Machine-learning estimates, not calculations

- SrTiO3(110)/ZnAl2O4(110): ML-estimated r²SCAN+rVV10 work per unit area to separate the interface into two free surfaces 2.8 J/m2
- InGaAs2(100) [zincblende (110)]/Sc2Te3(001): ML-estimated r²SCAN+rVV10 work per unit area to separate the interface into two free surfaces 1 J/m2
- ThGe(100)/Fe3O4(100): ML-estimated r²SCAN+rVV10 work per unit area to separate the interface into two free surfaces 2.2 J/m2
- TmIn3(100)/ScSi(111): ML-estimated r²SCAN+rVV10 work per unit area to separate the interface into two free surfaces 1.9 J/m2
- TiSi2(111) [Fddd]/Cu3Ge(001): ML-estimated r²SCAN+rVV10 work per unit area to separate the interface into two free surfaces 2.2 J/m2
- R-3m Bi2Se3(0001) on I-42d CuGaS2(110): ML-estimated r²SCAN+rVV10 work per unit area to separate the interface into two free surfaces 0.3 J/m2
- Im-3m V(100) on Pnma CaTiO3(100): ML-estimated r²SCAN+rVV10 (remark: this method failed a lab check: work of separation) work per unit area to separate the interface into two free surfaces 2.8 J/m2
- I4/mmm Ca4P2O(001) on F-43m ZnTe(100): ML-estimated r²SCAN+rVV10 work per unit area to separate the interface into two free surfaces 0.9 J/m2
- Hf(0001)/LaOF(001): ML-estimated r²SCAN+rVV10 (remark: this method failed a lab check: work of separation) work per unit area to separate the interface into two free surfaces 1.6 J/m2
- Pm-3m SmRh(100) on P-43m Cu3NbS4(100): ML-estimated r²SCAN+rVV10 (remark: this method failed a lab check: work of separation) work per unit area to separate the interface into two free surfaces 2.2 J/m2
- Ti2GaN(10-10)/α-W(100): ML-estimated r²SCAN+rVV10 work per unit area to separate the interface into two free surfaces 2.6 J/m2
- WC(10-10)/InPS4(100): ML-estimated r²SCAN+rVV10 (remark: this method failed a lab check: work of separation) work per unit area to separate the interface into two free surfaces 1.2 J/m2
- ZrC(100)/ZrTe(10-10): ML-estimated r²SCAN+rVV10 work per unit area to separate the interface into two free surfaces 0.6 J/m2
- Rh(111)–PbF2(111) interface: ML-estimated r²SCAN+rVV10 (remark: this method failed a lab check: a work of adhesion's change between two substrates) reversible work per unit area to separate the interface into two free surfaces 0.9 J/m2
- CaTi2O4(001)/CaPdF6(01-12): ML-estimated r²SCAN+rVV10 (remark: this method failed a lab check: work of separation) work per unit area to separate the interface into two free surfaces 5.1 J/m2
- Nb2C(100)/Zr5Te4(110): ML-estimated r²SCAN+rVV10 work per unit area to separate the interface into two free surfaces 2.3 J/m2